Estimated by a model fitted to DFT

Formula  Symmetry  System  Functional  Remark  Result
rhombohedral perovskite lanthanum aluminium oxide  -  Sn–F complex (Sn$_\text{Al}$–F$_\text{i}$)  surrogate HSE06  shallow levels aren't counted  transition level above valence band (0/-1) 5.01 eV
theta-Al2O3  C2/m  B on Al's site next to interstitial Li  ML-predicted HSE06  shallow levels aren't counted  transition level above valence band (+2/+1) 0.07 eV
monoclinic zirconium(IV) oxide  P2$_1$/c  B–Hf complex (B$_\text{Zr}$–Hf$_\text{Zr}$)  estimated HSE06  shallow levels aren't counted  transition level above valence band (-2/-3) 5.18 eV
tetragonal strontium titanium trioxide  -  N–Sc complex (N$_\text{O}$–Sc$_\text{Ti}$)  surrogate HSE06  shallow levels aren't counted  transition level above valence band (+1/-2) 1.68 eV
elemental silicon  -  C–Cr complex (C$_\text{i}$–Cr$_\text{i}$)  surrogate HSE06  shallow levels aren't counted  transition level above valence band (+1/0) 0.25 eV
4H-carborundum  -  B–F complex (B$_\text{Si}$–F$_\text{i}$)  ML-predicted HSE06  shallow levels aren't counted  transition level above valence band (0/-2) 2.16 eV
β-Ga2O3  C2/m  W on Ga's site next to interstitial O  ML-HSE06  shallow levels aren't counted  transition level above valence band (+1/0) 2.96 eV
indium gallium zinc oxide  P2/m  Ag–Ca complex (Ag$_\text{Ga}$–Ca$_\text{Zn}$), an ordered alloy  surrogate HSE06  shallow levels aren't counted  transition level above valence band (-1/-2) 1.51 eV
magnesium monoxide  -  Fe–Ni complex (Fe$_\text{Mg}$–Ni$_\text{i}$)  surrogate HSE06  shallow levels aren't counted  transition level above valence band (+2/+1) 2.74 eV
bixbyite In2O3  Ia-3  Cu on In's site next to Mo on In's site  estimated HSE06  shallow levels aren't counted  transition level above valence band (+2/+1) 0.96 eV
hafnium(IV) oxide  Pca2$_1$  La–Si complex (La$_\text{Hf}$–Si$_\text{O}$)  ML-predicted HSE06  shallow levels aren't counted  transition level above valence band (+5/+3) 2.53 eV
disilicon dinitride oxide  Cmc2$_1$  Se–Ti complex (Se$_\text{O}$–Ti$_\text{Si}$)  surrogate HSE06  shallow levels aren't counted  transition level above valence band (-1/-2) 5.68 eV